Estimates, from a fitted model

Columns: ML-estimated bandgap [electron volts]; ML-estimated Young's modulus [GPa]; ML-estimated thermal conductivity [W/m·K]; ML-estimated Debye temperature θ_D [K]; ML-estimated formation enthalpy [eV/at.]
BN0.95Si0.05 5.39 370 93 1225 -1.3
Mo0.7W0.3S2 1.99 100 74 293 -1.0
Yb4Eu2O9 4.47 170 3.83 378 -3.7
LaTePO 1.08 70 2.41 233 -2.1
K3Ga3Ge4.9Si2.1S20 3.29 41 1.09 265 -0.9
Cu2BiO3 1.22 79 2.37 251 -0.9
KNa2TeS6 2.24 25 0.87 212 -0.68
BiO9W2Y 3.27 120 1.49 326 -2.4
Ca2MnGe2S6O 3.10 53 1.31 287 -1.4
MgTi2(AsO5)2 (No. 14) 3.24 150 3.14 538 -2.4
In0.16Al1.84O3 (No. 167) 7.32 360 10.2 872 -3.3
Li1.95K0.05CdSiS4 (Pmn21) 3.66 47 2.28 312 -1.1
Hf2V2O7 1.63 240 4.67 472 -3.2
Sr2ZnCuO4 1.73 140 3.07 408 -2.2
K2EuGeS4 2.44 37 1.32 222 -1.5
Cr3NaSn2O6 1.63 140 10.0 412 -2.0
Cs6Zn2TeI14 2.02 14 0.367 100.0 -1.2
SbAsPb0.75Cd0.25S4 1.68 37 0.59 194 -0.33
K4SmYTe5 1.85 29 0.79 163 -1.4
CdZrO3 4.31 170 5.2 432 -2.8
LiBi3(IO2)2 2.41 56 0.89 185 -1.3
Cd6As7 0.58 61 1.29 204 -0.12
KZn2Sc0.15B0.85Cl2O3 6.16 37 2.19 253 -2.1
B2O2.76N0.24 5.92 80 5.6 581 -2.5